Neural-network predictions for real and hypothetical materials (not simulated directly):

formula & space group & system & method & remark & result \\
\hline
bilayer CdC$_4$N$_2$H$_4$Cl$_2$ & - & - & ML-r²SCAN+rVV10 & this method failed a lab check & interlayer separation energy 0.323 J/m^2 \\
Sc$_2$SiO$_5$ (scandium monosilicate) & C2/c & at 300 K & ML-r²SCAN & - & monoisotopic lattice thermal conductivity 3.9 W/m·K \\
a-ZrO$_2$–largely disordered Ta$_3$Sr interface & - & - & ML-r²SCAN & a learned potential made the glass & work of separation W$_{sep}$ without relaxation 4.01 J/m^2 \\
P63/mmc PtSb(10-10) on C2/c Nb2O5(100) & - & - & ML-r²SCAN+rVV10 with HSE06 band edges & this method failed a lab check & n-SBH 0.35 eV \\